Surrogate-model predictions

ML-estimated r²SCAN+rVV10 run on palmierite-type barium orthovanadate (0001)/tetragonal potassium tetrafluoroaluminate (001) finished: work of separation = 0.56 J/m^2
ML-estimated r²SCAN+rVV10 run on potassium(110)/rutile-type silica(110) (remark: this method failed a lab check: a work of adhesion's change between two substrates) finished: work of separation = 0.89 J/m^2
ML-estimated r²SCAN+rVV10 run on cobalt aluminide (110)/yttrium oxide (110) (remark: this method failed a lab check: a work of adhesion's change between two substrates) finished: work of separation = 1.78 J/m^2
ML-estimated r²SCAN+rVV10 run on olivine-type beryllium aluminate (100)/zircon-type tantalum borate (110) finished: work of separation = 1.54 J/m^2
ML-estimated r²SCAN+rVV10 run on GdFeO3-type SRO(010)/tetragonal AgLaOS(001) (remark: this method failed a lab check: work of separation) finished: work of separation = 1.89 J/m^2
ML-estimated r²SCAN+rVV10 run on B2 NdZn(110)/tetragonal sodium octafluoroprotactinate(V) (110) (remark: this method failed a lab check: work of separation) finished: work of separation = 1.2 J/m^2
ML-estimated r²SCAN+rVV10 run on tetragonal iron palladium (001)/anti-ThCr2Si2-type La2BiO2(103) finished: work of separation = 1.97 J/m^2
ML-estimated r²SCAN+rVV10 run on Fm-3m BaF2(110) on P3121 Te(10-10) finished: work of separation = 0.35 J/m^2
ML-estimated r²SCAN+rVV10 run on orthorhombic Pt2Ge3(201)/hexagonal PtSb(10-10) finished: work of separation = 1.37 J/m^2
ML-estimated r²SCAN+rVV10 run on tetragonal yttrium tetraboride (110)/cubic sodium bromide (100) (remark: this method failed a lab check: work of separation) finished: work of separation = 0.84 J/m^2
ML-estimated r²SCAN+rVV10 run on P6422 TaSi2(0001) on P4/mbm YB4(100) finished: work of separation = 2.95 J/m^2
ML-estimated r²SCAN+rVV10 run on Pnma CaH2(011) on P-3m1 BaMg2Bi2(10-11) finished: work of separation = 0.94 J/m^2